Machine-learning estimates, not calculations

Compound & Space group & System & Functional & Remark & Result \\
\hline
baddeleyite-type HfO2 & - & Mg replacing a Hf atom paired with a Si atom occupying an O site & surrogate HSE06 & - & complex binding energy for total charge +4 4.28 eV \\
wurtzite ZnO & - & Nb interstitial carrying total charge +5 & ML-predicted HSE06 & - & migration energy 1.61 eV \\
4H-SiC & - & complex of N substituting for Si and B on the Si sublattice at nearest-neighbour separation & ML-predicted HSE06 & - & complex binding energy, B_Si(0) + N_Si(+1) → B_Si–N_Si(+1) 0.43 eV \\
beta-Si3N4 & - & rhenium atom occupying a silicon site beside phosphorus substituting for silicon & ML-HSE06 & shallow levels aren't counted & transition level for +2/+1 relative to the VBM 2.1 eV \\
ZB GaAs & - & Si_Ga-Ta_Ga pair & surrogate HSE06 & shallow levels aren't counted & transition level above valence band (+2/+1) 0.62 eV \\
diamond (C) & - & Cr_C-P_C complex & ML-predicted HSE06 & - & pair binding energy at total charge +3 -2.74 eV \\
Si & Fd-3m & migration of interstitial carbon, diamond-cubic, charge +2 & ML-predicted r2SCAN & - & migration barrier 0.82 eV \\
HfZrO4 & Pc & substitutional Cd on the Zr sublattice next to Ta substituting for Hf, an ordered alloy & estimated HSE06 & - & energy lowering upon pairing, Cd_Zr(-2) + Ta_Hf(+1) → Cd_Zr–Ta_Hf(-1) 0.53 eV \\
m-ZrO2 & - & nearest-neighbour configuration of a single Nb atom replacing Zr and the Cd_Zr substitutional defect & ML-estimated HSE06 & - & association energy for Cd_Zr(-2) + Nb_Zr(0) → Cd_Zr–Nb_Zr(-2) 0.15 eV \\
β-Ga2O3 & C2/m & complex of an Ag_Ga substitution and Ti on the Ga site & ML-predicted HSE06 & shallow levels aren't counted & thermodynamic +2/+1 level above the valence band 0.27 eV \\
CuAu-I ordered InGaAs2 & P-4m2 & complex of a Mg_In substitution and a Si_In substitution, an ordered alloy & ML-HSE06 & - & binding energy for E_F pinned at the valence band's top 0.27 eV \\
quartz-type GeO2 & - & C in place of one O atom next to Hf on the Ge site & ML-estimated HSE06 & - & binding energy when E_F lies at the host's own trapped hole's level 1.51 eV \\